Machine-learning estimates for materials that may not exist (not simulated directly):

When glassy Si₀.₉₅B₀.₀₅OxNy (N/(N+O) = 0.5) is calculated with ML-r²SCAN+rVV10 (remark: a learned potential made the glass), the Young's modulus E is 157 GPa.

When glassy Ge₄Se₄₈Si₁₀Te₃₈ is calculated with ML-r²SCAN+rVV10 (remark: a learned potential made the glass), the Young's modulus E is 15.2 GPa.

When glassy Mg₀.₉₈In₀.₀₂O₁.₀₁ is calculated with ML-r²SCAN+rVV10 (remark: a learned potential made the glass), the Young's modulus E is 122 GPa.

When glassy Mg₀.₆₇Zr₀.₃₃O₁.₃₃ is calculated with ML-r²SCAN+rVV10 (remark: a learned potential made the glass), the Young's modulus E is 131 GPa.

We ran ML-r²SCAN+rVV10 on glassy Hf₀.₈₅B₀.₁₅O₁.₉₂₅ (remark: a learned potential made the glass) and found that its Young's modulus E is 141 GPa.

When glassy H₁₇In₅₃N₁₇Zr₁₃ (mass density 2.229 g cm⁻³) is calculated with ML-r²SCAN+rVV10 (remark: a learned potential made the glass), the Young's modulus E is 73 GPa.

We ran ML-r²SCAN+rVV10 on amorphous Hf91N9 oxide (remark: a learned potential made the glass) and found that its Young's modulus E is 149 GPa.

We ran ML-r²SCAN+rVV10 on amorphous Ca26Se74 (remark: a learned potential made the glass) and found that its Young's modulus E is 23.9 GPa.

We ran ML-r²SCAN+rVV10 on amorphous Ir95Hf5 at 2.456 g/cm³ (remark: a learned potential made the glass) and found that its Young's modulus E is 206 GPa.

When glassy C₅₉H₁₈O₁₁Si₁₂ (mass density 2.711 g cm⁻³) is calculated with ML-r²SCAN+rVV10 (remark: a learned potential made the glass), the Young's modulus E is 278 GPa.

We ran ML-r²SCAN+rVV10 on amorphous C80H11Si9 at 1.800 g/cm³ (remark: a learned potential made the glass) and found that its Young's modulus E is 136 GPa.

We ran ML-r²SCAN+rVV10 on amorphous Zn47Ag35Cr18 oxide (remark: a learned potential made the glass) and found that its Young's modulus E is 66 GPa.

When melt-quenched amorphous Ca₅₈Hf₄₂ is calculated with ML-r2SCAN meta-GGA (remark: a learned potential made the glass; the modulus is about 15% above a fully relaxed glass's), the Young's modulus E is 27.1 GPa.

When melt-quenched amorphous B₁₄Mo₇₆Zr₁₀ is calculated with ML-r2SCAN meta-GGA (remark: a learned potential made the glass; the modulus is about 15% above a fully relaxed glass's), the Young's modulus E is 168 GPa.

When melt-quenched amorphous B₉Co₈₁Ti₁₀ is calculated with ML-r2SCAN meta-GGA (remark: a learned potential made the glass; the modulus is about 15% above a fully relaxed glass's), the Young's modulus E is 158 GPa.

We ran ML-r²SCAN+rVV10 on glassy Pb₀.₄₆Sn₀.₃Te₀.₂₄O₁.₅₄ (remark: a learned potential made the glass) and found that its Young's modulus E is 41.0 GPa.